Machine-learning estimates, not calculations

| formula | space group | case | theory | remark | result |
|---|---|---|---|---|---|
| Hf0.5Zr0.5O2 in hafnia's polar orthorhombic form, with Hf and Zr in alternate (001) planes | - | Be on Hf's site next to P on Zr's site | ML-predicted HSE06 | shallow levels aren't counted | thermodynamic charge transition level (-1/-3) from the valence band 4.6 eV |
| SiC | F-43m | Na_C–V_C complex [+1], 3C | estimated HSE06 | - | migration barrier 4.52 eV |
| In0.5Ga0.5As, with In and Ga in alternate (001) planes (the real alloy is mostly random) | - | nearest-neighbor pair of a lithium interstitial and the arsenic vacancy | ML-estimated HSE06 | - | Fermi-level-dependent binding energy at mid-gap -0.01 eV |
| β-Ga2O3 | - | first-neighbour pair formed by Mo at a site normally held by Ga and an interstitial F atom | estimated HSE06 | shallow levels aren't counted | energy of the 0/-1 transition above the valence band top 3.62 eV |
| rutile TiO2 | - | single Ti vacancy directly beside an empty Ti lattice site | surrogate HSE06 | - | equilibrium binding energy at mid-gap -0.81 eV |
| bixbyite Sc2O3 | - | complex of Br at a site normally held by O and one Be atom in an interstitial position at nearest-neighbour separation | ML-predicted HSE06 | shallow levels aren't counted | transition level above valence band (+3/+1) 4.31 eV |
| rutile GeO2 | - | Ga_Ge-In_Ge complex | surrogate HSE06 | shallow levels aren't counted | ε(0/-1) referenced to the valence band edge 0.63 eV |
| rutile SnO2 | - | C_O substitutional defect directly beside an extra H atom between lattice sites | ML-predicted HSE06 | shallow levels aren't counted | +3/0 level relative to the VBM 2.09 eV |
| MgO | Fm-3m | F on O's site next to a vacancy of O | estimated HSE06 | shallow levels aren't counted | ε(+2/+1) above the valence band maximum 3.3 eV |
| 2H-MoS2 | - | complex of chlorine at a sulfur site and gallium in place of one sulfur atom | ML-HSE06 | - | pair binding energy (Cl_S(0) + Ga_S(-1) → Cl_S–Ga_S(-1)) 0.23 eV |
| wurtzite ZnO | - | Mg substituting for Zn paired with an extra, interstitial Co atom | surrogate HSE06 | - | binding energy of the complex formed via Mg_Zn(0) + Co_i(+1) → Mg_Zn–Co_i(+1) -0.02 eV |
| monoclinic HfO2 | P21/c | Nb at a Hf site paired with Zr on the Hf site | ML-predicted HSE06 | - | binding energy (Fermi level at mid-gap) 0 eV |
| silicon | - | nearest-neighbour pair of the K interstitial and one Ni atom in an interstitial position | ML-estimated HSE06 | - | fixed-charge binding energy for K_i(+1) + Ni_i(0) → K_i–Ni_i(+1) 0.04 eV |
| α-alumina | #167 | complex of vanadium at an interstitial site and an In-on-Al substitution | ML-predicted HSE | - | binding energy of the complex for Fermi energy at mid-gap (> 0 is attractive) 0.15 eV |
| GaN | P63mc | Ru on interstitial sites with charge +4, wurtzite | ML-predicted r2SCAN | - | migration barrier 2.12 eV |
| zinc-blende ZnS | F-43m | interstitial O in the first coordination shell of a single Zr atom replacing Zn | ML-estimated HSE06 | - | complex binding energy for total charge -2 0.64 eV |
| zinc-blende CdTe | - | +3 state of diffusing Cl interstitials | surrogate r2SCAN | - | migration barrier 0.94 eV |
| zinc-blende SiGe | F-43m | Sc at a Si site beside Pd at a Si site, an ordered alloy | estimated HSE06 | - | E_B (neutral) 0.44 eV |
| CaF2 | Fm-3m | Ba_Ca substitutional defect with Ti substituting for Ca as its nearest neighbour | ML-predicted HSE06 | shallow levels aren't counted | CBM-referenced depth of ε(0/-1) 0.5 eV |
| wurtzite AlN | - | Hf replacing an Al atom next to La at an Al site | ML-estimated HSE06 | - | pair binding energy at total charge 0 0.38 eV |
| h-BN | - | Be_i-O_i pair | ML-estimated HSE06 | - | binding energy associated with Be_i(+2) + O_i(0) → Be_i–O_i(+2) 1.05 eV |
| zinc-blende GaP | - | Sr_Ga substitution paired with a Li_i interstitial | ML-predicted HSE06 | - | binding energy with pair and constituents neutral 2.6 eV |
| monoclinic ZrO2 | - | Fe interstitial adjacent to C on the Zr sublattice | estimated HSE06 | - | binding energy of the complex formed via C_Zr(-2) + Fe_i(0) → C_Zr–Fe_i(-2) 2.09 eV |
| zinc-blende InP | - | O_P substitutional defect next to a single W atom replacing In | surrogate HSE06 | - | binding energy in the neutral charge state 1.05 eV |
| crystalline InGaZnO4, with Ga and Zn ordered in rows | - | Ba on Ga's site next to Sr on Ga's site | ML-HSE06 | - | binding energy in the neutral charge state 0.97 eV |
| Si2N2O | Cmc21 | carbon at a nitrogen site paired with a lithium atom at an interstitial site | ML-predicted HSE06 | - | binding energy (positive if they attract) (Fermi level at the valence band's top) -0.06 eV |
| 2H-WSe2 | P63/mmc | single Se interstitial as a nearest neighbour of one C atom in place of a host Se atom | surrogate HSE06 | shallow levels aren't counted | thermodynamic charge transition level (-1/-2) from the valence band 1.36 eV |
| α-quartz SiO2 | - | F_i defect and P occupying one O site side by side | ML-predicted HSE06 | shallow levels aren't counted | thermodynamic charge transition level (0/-1) from the valence band 5.2 eV |
| cubic Y2O3 | Ia-3 | Zn on Y's site next to Zr on Y's site | ML-predicted HSE06 | shallow levels aren't counted | 0/-2 level relative to the VBM 5.12 eV |
| wurtzite BeO | - | interstitial Co next to interstitial Fe | ML-estimated HSE06 | shallow levels aren't counted | (+2/+1) level measured from the valence band maximum 4.65 eV |
| orthorhombic NiSi | - | interstitial F atoms | ML-r2SCAN | - | energy barrier for diffusion (excluding formation) 0.55 eV |
| LiTaO3 | - | +1 state of the interstitial Na atom, rhombohedral | ML-predicted r2SCAN | - | long-range migration barrier 1.75 eV |